Machine-learning estimates, not calculations

According to ML-estimated HSE06 hybrid DFT, an As-on-Hf substitution next to a Cr interstitial (As_Hf–Cr_i) in monoclinic hafnium dioxide has a binding energy (positive if they attract) (Fermi level at mid-gap) of 0.9 eV.
According to ML-HSE06 hybrid DFT, a N-on-C substitution next to a Cl interstitial (N_C–Cl_i) in 4H-silicon carbide has a binding energy (positive if they attract) (between neutral defects) of 2.64 eV.
At the surrogate HSE06 hybrid DFT level, F on O's site next to Sr on Al's site in α-Al2O3 (R-3c) shows a binding energy (positive if they attract) (between neutral defects) of 8.01 eV.
At the ML-estimated HSE06 hybrid DFT level, a Si-on-Ga substitution next to a Ga monovacancy (Si_Ga–V_Ga) in hexagonal gallium(III) nitride shows a binding energy (positive if they attract) (between neutral defects) of 2.66 eV.